- CaCu3O4 (space group Pm-3n), (100) surface: ML-r2SCAN meta-GGA surface energy 1.4 J m⁻²
- Zn2InAu (space group F-43m, cubic), (111) surface: ML-r2SCAN meta-GGA surface energy 0.5 J m⁻²
- RhTi8As4Te8 (space group R-3m), (0001) surface: ML-r2SCAN meta-GGA surface energy 0.2 J m⁻²
- TlPO2F2 (space group Cmcm), (100) surface: ML-r2SCAN+rVV10 surface energy 0.2 J m⁻²